YCu$_3$(OH)$_6$I$_3$ (space group P$\bar{3}$m1) was studied in ML-r2SCAN and HSE06, where its optical dielectric constant equals 3.97.